crystal	space group	system	theory	remark	result
SnSrTeO6	P312	lithium-for-strontium substitution	ML-HSE06 hybrid DFT	further charges may be stable	transition level above valence band (+1/0) 0.49 eV
CuAu(101) deposited on Ru-terminated ruthenium monosilicide (111) (caesium chloride type)	-	-	ML-r2SCAN+rVV10	this method failed a lab check	work of separation 2.72 J/m²
PbC6F	P-6m2	-	ML-r2SCAN meta-GGA	-	phonon-limited resistivity at 300 K 8.2 μΩ cm
ZrCrB glass (atomic ratio Zr:Cr:B = 55:31:14)	-	-	ML-r2SCAN meta-GGA	a learned potential made the glass; the modulus is about 15% above a fully relaxed glass's	Young's modulus 84 GPa
bilayer VBr2	-	-	ML-r2SCAN+rVV10	this method failed a lab check	work of separation 0.205 J/m²
ordered CdSe0.75S0.25	P6_3mc	-	ML-r2SCAN+rVV10	-	hole mass 1.02 m_e
SnTeO4	P21	-	ML-HSE06 hybrid DFT	-	static permittivity 16.4
Nb3Ta2P5O25	Pnma	(100) facet	ML-r2SCAN meta-GGA	-	ionization energy 8.37 eV